Neural-network predictions.

Ba10SrCa6(31-2) surface in C2/m by ML-r²SCAN → hydrogen adsorption energy calculated with the r²SCAN functional -0.82 eV
Co3CuSn2(102) surface in Imm2 by an ML model of the study of adsorption in HSE06 (starting from r2SCAN's structures) → Ead of C using HSE06 2.13 eV
W9Cu7P6(10-1) surface in P-1 by ML-RPBE → ΔE_ads(N2) at the RPBE level -0.78 eV
Au2CuTi(110) surface in Fm-3m by ML-r²SCAN → oxygen adsorption energy calculated with the r²SCAN functional -1.61 eV
Sm3Ge6P11(110) surface in P4bm by ML-RPBE → RPBE-calculated hydrogen adsorption energy ΔE_H* -0.34 eV
NiNbC2(10-14) surface in R-3m by an ML model of the study of adsorption in HSE06 (starting from r2SCAN's structures) → Ead of O using HSE06 -0.02 eV
Sc5Ir3(11-23) surface in P63/mcm by ML-RPBE → RPBE-calculated oxygen adsorption energy ΔE_O* -2.73 eV
ZnSiP2 in I-42d, (211) surface by ML-RPBE → ΔE_ads(CO) at the RPBE level -0.34 eV
Cs5Au6 in Cmmm, (010) surface by ML-RPBE → RPBE-calculated chlorine adsorption energy ΔE_Cl* -1.75 eV
Ge2Ag(001) surface in I4/mmm by ML-RPBE → RPBE-calculated sulfur adsorption energy ΔE_S* -0.26 eV
AgAl8 in I4/mmm, (001) surface by ML-RPBE → RPBE-calculated chlorine adsorption energy ΔE_Cl* -0.84 eV
GaZn2(100) surface in P4/mmm by ML-RPBE → RPBE-calculated nitrogen adsorption energy ΔE_N* 0.87 eV
AlPO4 in P-4n2, (111) surface by ML-RPBE → RPBE-calculated hydrogen adsorption energy ΔE_H* 0.45 eV
GdPdGe(101) surface in Pnma by ML-r²SCAN → E_ads of NH3 (r2SCAN) -0.89 eV
Li2CrVSe4(001) surface in P2/m by an ML model of the study of adsorption in HSE06 (starting from r2SCAN's structures) → Ead of H using HSE06 0.55 eV
Ti6SnBi(001) surface in I41/acd by an ML model of the study of adsorption in HSE06+D4 (starting from r2SCAN's structures) → HSE06+D4 adsorption energy of chlorine -2.90 eV
Ti2Mn3Si(11-20) surface in P63/mmc by ML-BEEF-vdW, on RPBE's structures → energy of adsorption Ead of nitrogen at the BEEF-vdW level -2.20 eV
RhCa3O(100) surface in Pm-3m by an ML model of the study of adsorption in HSE06 (starting from r2SCAN+rVV10's structures) → Ead of O using HSE06 -1.69 eV
Lu5Ge3O(001) surface in I4/mcm by an ML model of the study of adsorption in HSE06+D4 (starting from r2SCAN's structures) → HSE06+D4 adsorption energy of hydrogen -1.09 eV
strontium selenogallate(112) surface in Fddd by an ML model of the study of adsorption in HSE06 (starting from r2SCAN's structures) → Ead of S using HSE06 0.37 eV
YFrTe2(001) surface in P-421m by ML-RPBE → RPBE-calculated hydrogen adsorption energy ΔE_H* 1.26 eV
magnesium scandium sulfide(010) surface in Cm by an ML model of the study of adsorption in HSE06+D4 (starting from r2SCAN+rVV10's structures) → ΔE_ads(CO) at the HSE06-D4 level -0.79 eV
Zr3V2Re2(10-10) surface in P3m1 by ML-r²SCAN → sulfur adsorption energy calculated with the r²SCAN functional -3.86 eV
Y2VPt3Si4 in P-4m2, (110) surface by an ML model of the study of adsorption in HSE06 (starting from r2SCAN's structures) → Ead of O using HSE06 -1.81 eV
ScRhIn(10-11) surface in R-3c by an ML model of the study of adsorption in HSE06 (starting from r2SCAN's structures) → HSE06 adsorption energy of CO -1.87 eV
EuCu4As2(10-17) surface in R-3m by ML-RPBE → RPBE-calculated hydrogen adsorption energy ΔE_H* -0.36 eV
Ni2Pt2N(0001) surface in R-3m by an ML model of the study of adsorption in HSE06 (starting from r2SCAN's structures) → Ead of H using HSE06 -0.54 eV
Pd5Si2Sb in I4/mmm, (101) surface by ML-RPBE → RPBE-calculated hydrogen adsorption energy ΔE_H* -0.13 eV
FeSi5(010) surface in Cmmm by ML-r²SCAN → hydrogen adsorption energy calculated with the r²SCAN functional -0.36 eV
MgNi2Ge(110) surface in Fm-3m by an ML model of the study of adsorption in HSE06 (starting from r2SCAN's structures) → Ead of O using HSE06 -0.26 eV
Ta5Ti2Co3Te4S6(101) surface in C2/m by ML-RPBE → RPBE-calculated hydrogen adsorption energy ΔE_H* -0.29 eV
YMn12Cr6Fe2Ge9(010) surface in P1 by an ML model of the study of adsorption in HSE06+D4 (starting from r2SCAN+rVV10's structures) → ΔE_ads(CO) at the HSE06-D4 level -1.95 eV